These calculated values have been blurred a little, so none is exact

alpha-alumina, C–La complex (C_{Al}–La_{Al}) by approximate HSE06 -> transition level above valence band (+1/0) 4.34 eV
4H-silicon carbide (P6_3mc), B–Cl complex (B_{C}–Cl_{C}) by approximate HSE06 -> transition level above valence band (-1/-2) 2.82 eV
wurtzite GaN (P63mc), Ca on Ga's site next to a vacancy of Ga by approximate HSE06 (remark: Ca_Ga–v_Ga(+2) can rearrange into a lower defect; the host may rearrange around Ca_Ga–v_Ga(+2); Ca_Ga–v_Ga(+1) can rearrange into a lower defect; the host may rearrange around Ca_Ga–v_Ga(+1); Ca_Ga–v_Ga can rearrange into a lower defect) -> transition level above valence band (+2/+1) 0.42 eV
beta-gallium oxide (C2/m), Mg–Zn complex (Mg_{Ga}–Zn_{Ga}) by approximate HSE06 -> transition level above valence band (0/-1) 1.36 eV
HfO2 (Pca21), La on Hf's site next to Ta on Hf's site by approximate HSE06 (remark: some electrons of La_Hf–Ta_Hf(-4) may be the host's own; La_Hf–Ta_Hf(-4) may not be converged; some electrons of La_Hf–Ta_Hf(-5) may be the host's own; La_Hf–Ta_Hf(-5) may not be converged) -> transition level above valence band (-4/-5) 5.6 eV
h-boron nitride, H–H complex (H_{i}–H_{i}) by approximate HSE06 -> transition level above valence band (0/-2) 4.19 eV
cubic zinc selenide, vacancy on the Se sublattice (V_{Se}) by approximate HSE06 -> transition level above valence band (+2/0) 0.81 eV
cuprite cuprous oxide, Cl–H complex (Cl_{O}–H_{i}) by approximate HSE06 -> transition level above valence band (+2/+1) 0.17 eV
wurtzite aluminum nitride, C–Zn complex (C_{N}–Zn_{Al}) by approximate HSE06 -> transition level above valence band (0/-1) 1.91 eV
beta-silicon nitride, O–Si complex (O_{N}–Si_{N}) by approximate HSE06 -> transition level above valence band (+2/0) 2.29 eV
zinc-blende gallium arsenide (F-43m), Ga–N complex (Ga_{As}–N_{As}) by approximate HSE06 -> transition level above valence band (-1/-2) 0.92 eV
monoclinic zirconia (P2_1/c), Ge–N complex (Ge_{Zr}–N_{O}) by approximate HSE06 -> transition level above valence band (+3/+1) 1.9 eV
HZO (Pc), Mg–Mg complex (Mg_{Hf}–Mg_{Hf}), compositionally ordered alloy by approximate HSE06 (remark: the host may rearrange around Mg_Hf–Mg_Hf(-2); Mg_Hf–Mg_Hf(-4) can rearrange into a lower defect; Mg_Hf–Mg_Hf(-4) may not be converged) -> transition level above valence band (-2/-4) 1.62 eV
diamond cubic Si (Fd-3m), Au on Si's site next to interstitial H by approximate HSE06 -> transition level above valence band (+1/0) 0.46 eV
alpha-quartz SiO2 (P3221), C on O's site next to C on Si's site by approximate HSE06 -> transition level above valence band (+2/+1) 1.76 eV
HfSiO4 (I41/amd), interstitial H by approximate HSE06 -> transition level above valence band (+1/-1) 4.6 eV
C (Fd-3m), B on C's site next to Sn on C's site by approximate HSE06 -> transition level above valence band (0/-1) 2.03 eV
rock-salt magnesium oxide, vacancy–H complex (V_{Mg}–H_{i}) by approximate HSE06 -> transition level above valence band (-1/-3) 6.92 eV